Estimated by a model fitted to DFT

LaMg2(100)/AgLaOS(102) interface / ML-estimated r2SCAN+rVV10 (remark: this method failed a lab check: work of separation) / work of separation: 1.76 J/m²
BaPbO3(110)/MgSiAs2(100) interface / ML-estimated r2SCAN+rVV10 / work of separation: 2.47 J/m²
Cmcm YSi(001) on Fm-3m Co2MnAl(110) / ML-estimated r2SCAN+rVV10 / work of separation: 2.67 J/m²
TaC(100)/Hf3Te2(001) interface / ML-estimated r2SCAN+rVV10 / work of separation: 0.7 J/m²